Machine-learning estimates for materials that may not exist:

SrSiF$_6$ in R-3m, F self-interstitial (F$_{\mathrm{i}}$) by ML-r²SCAN with HSE06 band edges (remark: further charges may be stable) → (0/-) charge transition level above the VBM 3.22 eV
Y<sub>0.6</sub>Ba<sub>0.4</sub>O<sub>1.3</sub> glass by ML-r²SCAN with HSE06's shift (remark: a learned potential made the glass; this method failed a lab check) → estimated optical band gap (Tauc) 4.49 eV
amorphous AlTiHfO$_x$ (Al:Ti:Hf = 57:23:20) by ML-r²SCAN with HSE06's shift (remark: a learned potential made the glass; this method failed a lab check) → estimated optical band gap (Tauc) 4.37 eV
C$_{10}$H$_9$Cl$_4$N$_3$Pd in P2$_1$/c by ML-r²SCAN+rVV10 → CBM effective mass 4.5 m_0
Ba2Mg8In4Sb2Te9 in P-1, Mg on Sb's site by ML-r²SCAN with HSE06 band edges (remark: further charges may be stable) → (+/0) charge transition level above the VBM 0.69 eV
NaBr(110) with a BiOBr(001) overlayer by ML-r²SCAN+rVV10 with HSE06 band edges → E$_v$(film) - E$_v$(substrate) -0.96 eV
Gd7YO12 in I212121, interstitial Ga by an ML model of the study of a defect (r²SCAN, against HSE06's band edges, with one trapped carrier's self-interaction removed) (remark: further charges may be stable) → E$_{form}$ (mid-gap Fermi level, growth conditions favoring the defect) 1.80 eV
Li$_3$Nd$_2$Bi in R-3m, (01-15) surface by ML-r²SCAN+rVV10 → E$_{vac}$ − E$_F$ 3.06 eV